{"compound": "SrBiCdFeO6", "space_group": "#146", "method": "ML-r2SCAN+U", "estimated VBM–CBM gap [eV]": 0.96}
{"compound": "2L-TaTe4I", "method": "ML-r2SCAN+rVV10", "remark": "this method failed a lab check", "energy per unit area required to separate the layers [J/m^2]": 0.289}
{"compound": "BaP10", "space_group": "Cmc21", "system": "C on P's site", "method": "ML-DD-RSH-CAM", "remark": "further charges may be stable", "charge-state transition level (0/+) referenced to the VBM [eV]": 0.22}
{"compound": "Ca6Y2Hf3ScCu8", "space_group": "#2", "method": "ML-DFT (PBEsol)", "bulk modulus K [GPa]": 48.3}